crystal, space group, functional, result
C11H15Cl6PS3, P21, ML-r2SCAN+rVV10, distance to the next valence band 0.001 eV
CuPd5Zn2, "Amm2, No. 38", ML-r2SCAN, reflectance (450 nm) 54.9 %
Sm4H12Ga2N2O8P2, P-1, ML-r2SCAN+U+rVV10 shifted to the HSE06 gap, onset of direct absorption at 10 per μm 5.23 eV
Mg8Pt2In, C2/m, ML-r2SCAN, elastic constant (C66) 31.6 GPa
Au5ZnSb, "P4/mmm, No. 123", ML-r2SCAN, reflectance (550 nm) 74.8 %
CuHf2Sc3, "P4/mmm, No. 123", ML-r2SCAN, wavelength (dip in reflectance) 441 nm
ZrS (001) [P4/nmm]/AgCd2GaS4 (110) [Pmn21], -, ML-r2SCAN+rVV10, shortest distance across 2.70 Å
NaBe2Zn2P3, R-3m, ML-r2SCAN shifted to the HSE06 gap, onset of direct absorption at 10 per μm 3.26 eV
Nb12Pb3Si, "Pmmm, No. 47", ML-r2SCAN, interband ε2 (2 eV) 27.4
interface of InGaAs (31.25% In) with AlGaAs (43.75% Al) on GaP(001), -, ML-HSE06 + SOC, estimated second layer's gap 1.54 eV
AlCu6Mo, "P4/mmm, No. 123", ML-r2SCAN, log moment slope with log volume 3.68
Pd2TiSe6, "C2/m, No. 12", ML-r2SCAN+rVV10, colour CIELAB (L*) 74.2